# Predictions of a model fitted to DFT for known or invented materials (not calculations)

We ran ML-HSE06 on orthorhombic GeHgSe4Sr in Ama2 and found that its electronic dielectric constant is 6.4.
When orthorhombic selenium trioxide in Cmcm is calculated with ML-r2SCAN, the electronic dielectric constant is 3.7.
We ran ML-r2SCAN on La2Nb2O7Cl2 in C2/m and found that its electronic dielectric constant is 4.7.
We ran ML-HSE06 on monoclinic LaO8Sr3V2 in Cm and found that its electronic dielectric constant is 5.2.